Estimated by a model fitted to DFT

fcc Pd(111)/fcc Pb(110) interface; surrogate r2SCAN+rVV10; ideal work of separation: 2.63 J m⁻²
cubic Cu$_{3}$TaS$_{4}$(100)/tetragonal ZnGeP$_{2}$(100) interface; surrogate r2SCAN+rVV10; ideal work of separation: 0.86 J m⁻²
cubic V$_{3}$Ge(110)/cubic KMgF$_{3}$(100) interface; surrogate r2SCAN+rVV10 (remark: this method failed a lab check: work of separation); ideal work of separation: 1.05 J m⁻²
cubic LaNi$_{2}$(110)/cubic La$_{2}$Hf$_{2}$O$_{7}$(110) interface; surrogate r2SCAN+rVV10 (remark: this method failed a lab check: work of separation); ideal work of separation: 1.25 J m⁻²
Ce(001) deposited on Si-terminated CoSi(111) (FeSi structure); surrogate r2SCAN+rVV10 (remark: this method has passed no lab check, and failed one on pairs that react); ideal work of separation: 3.78 J m⁻²
rock-salt HoS(100)/cubic GaSb(100) interface; surrogate r2SCAN+rVV10 (remark: this method failed a lab check: work of separation); ideal work of separation: 1.07 J m⁻²
kagome CoSn(0001)/orthorhombic Ba$_{2}$PdF$_{6}$(100) interface; surrogate r2SCAN+rVV10 (remark: this method failed a lab check: work of separation); ideal work of separation: 0.81 J m⁻²
P63/mmc K3As(0001) on P-3m1 SnS2(0001); surrogate r2SCAN+rVV10; ideal work of separation: 0.65 J m⁻²
tetragonal TiGa$_{3}$(112)/pyroxene-type BiGaO$_{3}$(001) interface; surrogate r2SCAN+rVV10 (remark: this method failed a lab check: work of separation); ideal work of separation: 1.45 J m⁻²
orthorhombic RuB$_{2}$(001)/cubic Si(100) interface; surrogate r2SCAN+rVV10 (remark: this method failed a lab check: work of separation); ideal work of separation: 3.22 J m⁻²
cubic Sr$_{3}$SnO(100)/hexagonal LaSeF(0001) interface; surrogate r2SCAN+rVV10 (remark: this method failed a lab check: work of separation); ideal work of separation: 1.1 J m⁻²
cubic Fe(100)/cubic KCl(110) interface; surrogate r2SCAN+rVV10 (remark: this method failed a lab check: work of separation); ideal work of separation: 0.35 J m⁻²